crystal & functional & remark & work of separation W_sep [J m⁻²] \\
\hline
cubic SrTiO₃(100) on a rhombohedral B₆P(011̄2) substrate & ML-r2SCAN+rVV10 & this method failed a lab check & 2.44 \\
defect chalcopyrite ZnAl₂Te₄(100) on an orthorhombic Ca₂Ga₂O₅(010) substrate & ML-r2SCAN+rVV10 & this method failed a lab check & 0.60 \\
P63/mmc Ta2GaC(0001) on Fd-3m PrPt2(111) & ML-r2SCAN+rVV10 & this method failed a lab check & 3.96 \\
hexagonal Zr(0001) on a β-FeSi₂(110) substrate, fit 2 & ML-r2SCAN+rVV10 & this method failed a lab check & 4.11 \\
tetragonal PbClF(001) on a trigonal Si₃N₄(101̄0) substrate & ML-r2SCAN+rVV10 & this method failed a lab check & 1.08 \\
tetragonal ZnP₂(001) on an orthorhombic YAlO₃(100) substrate & ML-r2SCAN+rVV10 & this method failed a lab check & 0.97 \\
antifluorite Rh₂P(100) on an orthorhombic Ta₃N₅(001) substrate & ML-r2SCAN+rVV10 & this method failed a lab check & 2.99 \\
fcc Ag(111) on a hexagonal Mg(0001) substrate & ML-r2SCAN+rVV10 & this method failed a lab check & 1.83 \\
Pnma SrZrO3(001) on Pnma Sb2Se3(100) & ML-r2SCAN+rVV10 & this method failed a lab check & 0.52 \\
Fm-3m Na2Se(110) on P63/mmc WSe2(0001) & ML-r2SCAN+rVV10 & this method failed a lab check & 0.27 \\
aragonite-type LaBO₃(101) on a monoclinic Cu₂GeS₃(010) substrate & ML-r2SCAN+rVV10 & this method failed a lab check & 0.93 \\
monoclinic SrBi₂O₄(100) on an orthorhombic Ag₃Sn(001) substrate & ML-r2SCAN+rVV10 & this method failed a lab check & 0.49 \\
Pm-3m KMgF3(100) on Fm-3m Cu(110), fit 2 & ML-r2SCAN+rVV10 & this method failed a lab check & 0.74 \\
hexagonal K₃P(101̄0) on a monoclinic NbSe₃(101̄) substrate & ML-r2SCAN+rVV10 & this method failed a lab check & 0.67 \\
orthorhombic SrGd₂O₄(001) on a tetragonal BaSrTi₂O₆(110) [perovskite (100)] substrate & ML-r2SCAN+rVV10 & this method failed a lab check & 1.98 \\
tetragonal HfSiS(001) on a bcc W(110) substrate & ML-r2SCAN+rVV10 & this method failed a lab check & 2.11 \\
WC-type MoP(101̄0) on a hexagonal MoSe₂(0001) substrate, fit 2 & ML-r2SCAN+rVV10 & this method failed a lab check & 0.40 \\
1T'-MoTe₂(001) on a tetragonal AlInP₂(112) [zincblende (110)] substrate & ML-r2SCAN+rVV10 & this method failed a lab check & 0.27 \\
fcc Au(111) on a TiSi₂(111) [Fddd] substrate, fit 3 & ML-r2SCAN+rVV10 & this method failed a lab check & 2.23 \\
tetragonal Sn(110) on a wurtz-stannite Cu₂HgSiSe₄(010) substrate & ML-r2SCAN+rVV10 & this method failed a lab check & 0.53 \\
Fm-3m Na2O(111) on P42/mnm MgF2(100) & ML-r2SCAN+rVV10 & this method failed a lab check & 0.23 \\
tetragonal TiAl(101) on a wolframite InNbO₄(110) substrate & ML-r2SCAN+rVV10 & this method failed a lab check & 2.61 \\
rock-salt KF(100) on a cubic SrMg(100) substrate & ML-r2SCAN+rVV10 & this method failed a lab check & 0.49 \\
P63/m Ba4Ta2O9(10-10) on Pm-3m CoGa(110) & ML-r2SCAN+rVV10 & this method failed a lab check & 0.63 \\